# Output of a DFT surrogate

ML-r²SCAN+rVV10 run on amorphous Hf55Ag45 oxynitride with 44% N (remark: a learned potential made the glass) finished: volumetric mass density = 9.43 g/cm³
ML-r²SCAN+rVV10 run on a-Te0.64As0.19Ge0.17 (remark: a learned potential made the glass) finished: volumetric mass density = 5.34 g/cm³
ML-r²SCAN+rVV10 run on amorphous Ba64La36 oxide (remark: a learned potential made the glass) finished: volumetric mass density = 5.63 g/cm³
ML-r²SCAN+rVV10 run on a-Sn0.72Si0.22Ga0.06Ox (remark: a learned potential made the glass) finished: volumetric mass density = 5.52 g/cm³
ML-r²SCAN+rVV10 run on amorphous silicon boron oxynitride (Si0.95B0.05O1.613N0.241) (remark: a learned potential made the glass) finished: volumetric mass density = 2.30 g/cm³
ML-r²SCAN+rVV10 run on a-Se0.53As0.26Te0.11Ge0.1 (remark: a learned potential made the glass) finished: volumetric mass density = 4.49 g/cm³
ML-r²SCAN+rVV10 run on a-Sn0.39La0.25In0.18Mg0.18Ox (remark: a learned potential made the glass) finished: volumetric mass density = 6.11 g/cm³
ML-r²SCAN+rVV10 run on amorphous Sb18Si5Te69Se8 (remark: a learned potential made the glass) finished: volumetric mass density = 5.54 g/cm³